Calculated results with some random noise added

monoclinic HfO2, one C atom in place of a host O atom as a nearest neighbour of substitutional F on the O site by approximate HSE06 -> transition level for +4/+2 relative to the VBM 2.67 eV